According to ML-DFT (r2SCAN), triclinic In3La5Mg2Ni2Pb3 (P-1) has a least unscreened plasma energy over polarisations of 1.52 eV. According to ML-DFT (r2SCAN), tetragonal GaMoZn2 (P4mm) has a least unscreened plasma energy over polarisations of 3.38 eV. At the ML-DFT (r2SCAN) level, AlInSi3Ni (P3m1) shows a least unscreened plasma energy over polarisations of 3.44 eV. At the ML-DFT (r2SCAN) level, La3RhPd2Zn2As (P-3m1) shows a least unscreened plasma energy over polarisations of 2.32 eV. According to ML-r²SCAN+rVV10, rhombohedral Ba2PtSi (R3m) has a least unscreened plasma energy over polarisations of 1.14 eV. According to ML-r²SCAN+rVV10, AgCuZnSnO4 (I-4) has a least unscreened plasma energy over polarisations of 0.68 eV. At the ML-DFT (r2SCAN) level, triclinic Ge2Si4Zr7 (P1) shows a least unscreened plasma energy over polarisations of 2.16 eV. At the ML-DFT (r2SCAN) level, hexagonal RhSc3Zn2 (P6_3/mmc) shows a least unscreened plasma energy over polarisations of 2.86 eV.